Approximate values from a learned model for real and hypothetical materials (not calculations)

[ML-r2SCAN+rVV10] melt-quenched amorphous (Sc0.62B0.38)2O3 (remark: a learned potential made the glass): formation energy per atom (E_form) = -3.35 eV/atom
[ML-r2SCAN+rVV10 with HSE06 band edges] scandium antimonide (100)/cubic zinc sulfide (111)A, coincidence cell 2 (remark: this method failed a lab check): ΦBn = 1.55 eV
[an ML model of a dielectric-dependent hybrid+SOC] β-Al1.25In0.25Ga0.5O3/β-Al0.5In0.25Ga1.25O3 grown on β-Al0.5In0.25Ga1.25O3(001) (remark: this method failed a lab check): valence band discontinuity ΔEv (positive if higher in β-Al1.25In0.25Ga0.5O3) = -0.27 eV
[ML-DFT-r2SCAN] Ca3MgTi2O8 (C2/c, No. 15): bulk elastic modulus = 106 GPa
[ML-DFT-r2SCAN] melt-quenched amorphous Al-Ta-O (cation ratio Al:Ta = 59:41) (remark: a learned potential made the glass): formation energy per atom (ΔEf) = -3.04 eV/atom
[ML-r2SCAN+D3] melt-quenched amorphous germanium-antimony-tellurium (6 at.% Ge, 14 at.% Sb and 80 at.% Te) (remark: a learned potential made the glass): predicted electronic band gap ignoring tail states = 0.85 eV
[ML-r2SCAN with HSE06 band edges] NaAuS2 (C2/c, No. 15), Tb substitutional on Na, in the growth that favours it most (remark: further charges may be stable): formation energy with the Fermi level at midgap = 1.29 eV
[ML-DFT-r2SCAN] Sr3LaH9 (I4mm, No. 107): effective mass of holes = 0.77 m₀
[ML-DFT-r2SCAN] YPt3/indium arsenide (001) metal-semiconductor junction: interfacial energy σ = 0.36 J/m²
[ML-DFT-HSE06] CsHg3Cl7 (C2/m), (20-1) surface, from the bulk band edges: E_vac − E_VBM = 7.71 eV
[ML-DFT-r2SCAN] crystalline triniobium aluminide on a-HfO2, with 2 interfacial O atoms per nm² (remark: a learned potential made the glass): rigid work of separation = 2.99 J/m²
[ML-DFT-r2SCAN] Ga impurity in Cu at T = 700 K: free energy of grain boundary segregation = -0.22 eV
[ML-r2SCAN+rVV10] Co3O2F4 (P21): shear elastic modulus = 53 GPa
[ML-DFT-r2SCAN] Ti6Mn2Fe3Si5Sn (R3): Drude plasma energy ħΩ_p = 1.44 eV
[an ML model of a dielectric-dependent hybrid+SOC] SrSn0.5Hf0.5O3/potassium niobate grown on SrTiO3(001) (remark: this method failed a lab check): valence band discontinuity ΔEv (positive if higher in SrHf0.5Sn0.5O3) = -0.51 eV
[ML-r2SCAN+rVV10] CsLaCdCl6 (C2, No. 5): electron effective mass m* = 5.6 m₀